At the ML-r2SCAN level, orthorhombic SrCa2CdS4 (space group Cmcm, orthorhombic) shows a universal anisotropy index A^U of 0.76.
According to ML-r2SCAN, tetragonal Sc12Ta2Nb2Ir3Rh9 (space group I4/mmm, tetragonal) has a universal anisotropy index A^U of 0.125.
According to ML-r²SCAN+rVV10, monoclinic ZnIn2SeS3 (space group P2/m, monoclinic) has a universal anisotropy index A^U of 1.56.
At the ML-r2SCAN level, Zr4AlC2Sb (space group P31m) shows a universal anisotropy index A^U of 0.116.
According to ML-r²SCAN+rVV10, monoclinic Ca6SbP3 (space group P21/m, monoclinic) has a universal anisotropy index A^U of 0.69.
According to ML-r²SCAN+rVV10, cubic Sr4SnP4 (space group P-43n, cubic) has a universal anisotropy index A^U of 0.132.
At the ML-r2SCAN level, cubic Sm6Ni13Zn4 (space group Im-3m, cubic) shows a universal anisotropy index A^U of 0.232.
At the ML-r2SCAN level, tetragonal Y3Zr3Tl3Ga8 (space group P4/mbm, tetragonal) shows a universal anisotropy index A^U of 0.160.
At the ML-r2SCAN level, orthorhombic Ta5Cr3 (space group Cmmm, orthorhombic) shows a universal anisotropy index A^U of 0.226.
According to ML-r2SCAN, tetragonal Nb7Pt24Se (space group I4/mmm, tetragonal) has a universal anisotropy index A^U of 0.44.
According to ML-r2SCAN, Ti3Nb2Rh2 (space group I4/mmm) has a universal anisotropy index A^U of 0.30.
According to ML-r2SCAN, tetragonal La3Ni2Si2N3 (space group I4/mmm, tetragonal) has a universal anisotropy index A^U of 0.205.
At the ML-r2SCAN level, monoclinic BaCaSc2F10 (space group C2/m, monoclinic) shows a universal anisotropy index A^U of 0.99.
At the ML-r2SCAN level, monoclinic Ca4Rh5Pt2 (space group P2/m, monoclinic) shows a universal anisotropy index A^U of 0.41.
According to ML-r2SCAN, hexagonal LaIrZn (space group P-62m, hexagonal) has a universal anisotropy index A^U of 0.29.
According to ML-r²SCAN+rVV10, monoclinic AgGa5Te8 (space group C2, monoclinic) has a universal anisotropy index A^U of 0.73.